Surrogate-model predictions

Compound & Functional & Remark & Work of separation [J/m²] \\
\hline
P213 CoSi(110) on I-42d AgAlTe2(103) & surrogate r²SCAN+rVV10 & this method failed a lab check: work of separation & 1.2 \\
dimolybdenum boride (101) on a PdCu3 (100) substrate & surrogate r²SCAN+rVV10 & - & 3.9 \\
TmTl (110) on a scandium niobate (010) substrate & surrogate r²SCAN+rVV10 & this method failed a lab check: work of separation & 1.6 \\
Pnma Co2Si(100) on P3221 SiO2(10-11) & surrogate r²SCAN+rVV10 & this method failed a lab check: work of separation & 2.2 \\
tungsten disulfide (0001) on a bismuth oxyiodide (001) substrate & surrogate r²SCAN+rVV10 & - & 0.3 \\
niobium-germanium (100) on a boron (01-12) substrate & surrogate r²SCAN+rVV10 & this method failed a lab check: work of separation & 5.4 \\
Hf3Ge2 (100) on a pentatitanium trisilicide (10-10) substrate & surrogate r²SCAN+rVV10 & - & 3.6 \\
gallium oxide (0001) (corundum type)/vanadium (110) interface & surrogate r²SCAN+rVV10 & this method failed a lab check: a work of adhesion's change between two substrates & 2.5 \\
Pnma TiSi(001) on I41/a CaZnF4(112) & surrogate r²SCAN+rVV10 & this method failed a lab check: work of separation & 1.4 \\
lanthanum monosulfide (100) on a LiZn (100) substrate & surrogate r²SCAN+rVV10 & - & 1.2 \\
Im-3m Fe(110) on Pbam Bi2Al4O9(010) & surrogate r²SCAN+rVV10 & this method failed a lab check: work of separation & 0.5 \\
Pd4Se (001) on a calcium molybdate (001) substrate & surrogate r²SCAN+rVV10 & this method failed a lab check: work of separation & 1.1 \\